BaxSr1−xZrO3 (x = 0.5)/KNbO3 heterostructure, strained to Ba0.5Pb0.5Hf0.5Ti0.5O3 (001)
functional: an ML model of a dielectric-dependent hybrid + SOC
remark: this method failed a lab check
conduction band discontinuity ΔE_c (positive if higher in the second layer): -2.20 eV

PbZr0.5Sn0.5O3/Ca0.5Pb0.5Zr0.5Hf0.5O3 on GdScO3(001)
functional: an ML model of a dielectric-dependent hybrid + SOC
remark: this method failed a lab check
conduction band discontinuity ΔE_c (positive if higher in the second layer): 1.74 eV

BaxPb1−xSnO3 (x = 0.5)/CaHfO3 heterostructure, strained to AgNbO3 (001)
functional: an ML model of a dielectric-dependent hybrid + SOC
remark: this method failed a lab check
conduction band discontinuity ΔE_c (positive if higher in the second layer): 3.08 eV

KNbO3/LaAl0.5Ga0.5O3 on KTaO3(001)
functional: an ML model of a dielectric-dependent hybrid + SOC
remark: this method failed a lab check
conduction band discontinuity ΔE_c (positive if higher in the second layer): 2.55 eV